crystal & space group & case & theory & result \\
\hline
Rb2Cu2PaTe4 & I213 & interstitial O & ML-r²SCAN, against HSE06's band edges & depth of the defect's deepest level from the nearer band edge 0.64 eV \\
VGa4Ir & C2/m & - & ML-r2SCAN meta-GGA & spin polarization of the current 0 % \\